Neural-network predictions for real and hypothetical materials (not first-principles results)

compound & symmetry & system & functional & result \\
\hline
RbLaS2 & No. 166 & absolute temperature 300 K & ML-r²SCAN+rVV10 & k_L (no isotope scattering) 3.6 W/mK \\
Ba2AlTaO6 & No. 166 & absolute temperature 300 K & ML-r²SCAN & k_L (no isotope scattering) 4.8 W/mK \\
Cu2CdTe3O8Cl2 & No. 148 & absolute temperature 300 K & ML-r²SCAN & k_L (no isotope scattering) 1.61 W/mK \\
ZnAs2 & No. 14 & absolute temperature 300 K & ML-r²SCAN & k_L (no isotope scattering) 10.7 W/mK \\
BeZn4CdTe3Se3 & No. 4 & absolute temperature 300 K & ML-r²SCAN+rVV10 & k_L (no isotope scattering) 6.4 W/mK \\
BaMg2S3 & Cmcm & at 300 K & ML-r²SCAN & k_L (no isotope scattering) 1.97 W/mK \\
RbLa2C6O6N6Cl & No. 176 & - & ML-r²SCAN & isotopically pure average lattice thermal conductivity at room temperature (r2SCAN, BTE) 1.90 W/mK \\
Mg3SeO2 & P2 & temperature: 300 & ML-r²SCAN & isotopically pure average lattice thermal conductivity at room temperature (r2SCAN, BTE) 8.2 W/mK \\
AgMg2InSe4 & No. 121 & - & ML-r²SCAN+rVV10 & isotopically pure average lattice thermal conductivity at room temperature (r2SCAN, BTE) 2.20 W/mK \\
Tb3FeO6 & No. 36 & absolute temperature 300 K & ML-r²SCAN & k_L (no isotope scattering) 5.2 W/mK \\
Pr4Cl9F3 & No. 166 & absolute temperature 300 K & ML-r²SCAN+rVV10 & k_L (no isotope scattering) 1.04 W/mK \\
Mg2Zn3Ni5Pd3Pb2O20 & No. 44 & absolute temperature 300 K & ML-r²SCAN+U & k_L (no isotope scattering) 14.4 W/mK \\